Surrogate-model predictions

α-Al2O3, nearest-neighbour pair of Hf on the Al sublattice and substitutional Sn on the Al site; ML-HSE06 (remark: shallow levels aren't counted); (-1/-2) level measured from the valence band maximum 7.46 eV
monoclinic ZrO2 [P21/c], nearest-neighbor pair of iron substituting for zirconium and a B_Zr substitution; ML-estimated HSE06 (remark: shallow levels aren't counted); ε(+2/+1) referenced to the valence band edge 0.48 eV
HfO2 [Pca21], complex of tantalum on the hafnium site and substitutional tellurium on the oxygen sublattice; ML-HSE06 (remark: shallow levels aren't counted); transition level above valence band (-3/-4) 5.55 eV
rutile GeO2 [P42/mnm], C in place of one O atom paired with a vacancy on the O site; estimated HSE06 (remark: shallow levels aren't counted); +8/+6 level, VBM-referenced 0.06 eV
wurtzite GaN [P63mc], one As atom in place of a host N atom and Ti at a site normally held by Ga side by side; estimated HSE06 (remark: shallow levels aren't counted); energy of the +1/0 transition above the valence band top 2.75 eV
beta-Ga2O3 [C2/m], B atom occupying a Ga site beside a B_Ga substitution; surrogate HSE06 (remark: shallow levels aren't counted); transition level above valence band (+2/+1) 0.53 eV
4H-SiC [P63mc], K interstitial in the first coordination shell of substitutional As on the Si site; estimated HSE06 (remark: shallow levels aren't counted); ε(+2/0) above the valence band maximum 2.79 eV
2H-AlN, Ag occupying one Al site with Se substituting for N as its nearest neighbour; ML-HSE06 (remark: shallow levels aren't counted); location of ε(+1/0) above the valence band edge 1.27 eV
InGaZnO4 [P2/m], vacancy left by a missing O atom with Sr occupying one In site as its nearest neighbour, an ordered alloy; ML-predicted HSE06 (remark: shallow levels aren't counted); position of the +1/-1 level above the VBM 2.88 eV
bixbyite In2O3 [Ia-3], nearest-neighbor pair of tin at an indium site and a Ca_In substitution; ML-HSE06 (remark: shallow levels aren't counted); ε(+1/0) − E_V 0.36 eV
MgO [Fm-3m], Ga on the Mg site paired with a C atom at an interstitial site; surrogate HSE06 (remark: shallow levels aren't counted); ε(-2/-3) above the valence band maximum 6.41 eV
zinc-blende ZnSe, Sn atom occupying a Zn site beside Mo on the Zn site; surrogate HSE06 (remark: shallow levels aren't counted); transition level above valence band (+3/+2) 0.61 eV